# Output of a DFT surrogate for real and hypothetical materials (not first-principles results)

Compound, Space group, System, Functional, Remark, Result
AsKPRbZn2, "P3m1, trigonal", -, ML-r²SCAN+rVV10, -, valence-band hole effective mass 0.42 mₑ
Fm-3m Pt(100) on I41/amd GdVO4(110), -, -, ML-r²SCAN+rVV10 with HSE06 band edges, this method failed a lab check; 4f levels left out, φ_Bn 0.88 eV
AgLi2PaS4, "P2/m, monoclinic", -, ML-DFT-r2SCAN, -, shear modulus G 21.6 GPa
Co6P5Sm2Ta2, "R3m, rhombohedral", -, ML-DFT-r2SCAN, -, intraband plasma frequency 1.52 eV
FH16NS21, "P2221, orthorhombic", -, ML-DFT-HSE06, -, estimated bandgap 3.55 eV
Nb2O17Zr6(13-1) slab, "C2, monoclinic", from the bulk band edges, ML-DFT-r2SCAN, -, ionization energy 7.22 eV
Ca2MnO7P, "Cm, monoclinic", -, ML-DFT-HSE06, -, estimated bandgap 3.29 eV
PtTe2 (0001) (P-3m1)/Ba2BiSbO6 (11-20) (R-3), -, -, ML-r²SCAN+rVV10 with HSE06 band edges, this method failed a lab check, φ_Bn 1.20 eV
Ge2Mg3N6Zr, "C2/m, monoclinic", -, ML-DFT-HSE06, -, high-frequency dielectric constant ε_∞ 6.22
AsNiRu, "P21/c, monoclinic", -, ML-DFT-r2SCAN, -, intraband plasma frequency 2.78 eV
"a-TiO2–Ta2O5–BaO–Nb2O5 (72.9 mol% TiO2, 14.7 mol% Ta2O5, 9.4 mol% BaO, 2.9 mol% Nb2O5)", -, -, ML-r²SCAN+rVV10, a learned potential made the glass, volumetric mass density 5.29 g cm⁻³
B2NiRh2, "Cmce, orthorhombic", -, ML-DFT-r2SCAN, -, intraband plasma frequency 3.75 eV
KO4PbV, "P21/m, monoclinic", -, ML-DFT-r2SCAN, without LO-TO splitting, highest optical phonon frequency at Γ 879 cm-1
NbVNi6, Cm, -, ML-DFT-r2SCAN, -, electrical resistivity at 300 K 32.3 micro-ohm cm
Au3In3S7Sn, "P2/c, monoclinic", -, ML-DFT-HSE06, -, estimated bandgap 1.03 eV
K5SrNp2CuO11, P3m1, -, ML-r²SCAN+U, -, enthalpy of formation -2.40 eV per atom
Cu2SiTi, "Immm, orthorhombic", -, ML-DFT-HSE06, -, estimated bandgap 0.00 eV
BT2, "Pm, monoclinic", -, ML-DFT-r2SCAN, -, estimated bandgap 2.77 eV
Cd4BeTe5, I-4, -, ML-G0W0 with spin-orbit coupling, -, estimated bandgap 1.96 eV
"AlAs/Al0.9375Ga0.0625As0.875Sb0.125 heterostructure, coherently strained to (001)-oriented GaAs", -, -, ML-HSE06 + spin-orbit coupling, this method failed a lab check, valence band discontinuity ΔE_v (positive if higher in AlAs) -0.33 eV
amorphous Sb23Ga30In9Se38, -, -, ML-r²SCAN with HSE06's shift, a learned potential made the glass; this method failed a lab check, estimated optical band gap (Tauc) 0.67 eV
As2B6Cs6O41S9, "Cc, monoclinic", -, ML-GW (G₀W₀@r²SCAN), -, estimated bandgap 8.44 eV
Ga2N4SrTi, "P3121, trigonal", -, ML-DFT-r2SCAN, -, enthalpy of formation -1.04 eV per atom
Cr (110)/Sb2O3 (100) (valentinite type), -, -, ML-r²SCAN+rVV10 with HSE06 band edges, -, φ_Bn 1.03 eV
AlF6TlZn, "P-31c, trigonal", -, ML-DFT-r2SCAN, -, static k value 9.8
Co4GaS8, F-43m, -, ML-DFT-r2SCAN, -, electrical resistivity at 300 K 159 micro-ohm cm
CoGe2La2Ni(001) slab, "P-4m2, tetragonal", -, ML-DFT-r2SCAN, -, surface energy per unit area 0.45 J/m²
InMgS4Ti, "Imma, orthorhombic", -, ML-DFT-r2SCAN, -, static k value 14.7
Mg (10-10)/ML Bi2Te3 junction, -, -, ML-r²SCAN+rVV10 with HSE06 band edges, this method failed a lab check, φ_Bn -0.89 eV
As2Bi4S3(0001) slab, "P-3m1, trigonal", from the bulk band edges, ML-DFT-HSE06, -, ionization energy 6.24 eV
IrO6SSr(11-1) slab, "P21/c, monoclinic", from the bulk band edges, ML-DFT-r2SCAN, -, ionization energy 5.89 eV
MgAlTiS4, Imma, at 300 K, ML-DFT-r2SCAN, -, lattice thermal conductivity without isotope scattering 8.3 W/(m K)